Machine-learning estimates, not calculations

{"compound": "Fm-3m ThN(100) on Fm-3m CsF(100)", "method": "ML-predicted r2SCAN+rVV10", "remark": "this method failed a lab check: work of separation", "work of interfacial separation [J m⁻²]": 0.68}
{"compound": "tetragonal CoSn2(101) grown on rhombohedral Bi(01-12)", "method": "ML-predicted r2SCAN+rVV10", "work of interfacial separation [J m⁻²]": 0.87}
{"compound": "AlB2-type YbSi2(11-20) grown on fcc Pt(111)", "method": "ML-predicted r2SCAN+rVV10", "work of interfacial separation [J m⁻²]": 4.24}
{"compound": "fcc Au(111) grown on mullite-type Bi2Al4O9(010)", "method": "ML-predicted r2SCAN+rVV10", "remark": "this method failed a lab check: work of separation", "work of interfacial separation [J m⁻²]": 0.38}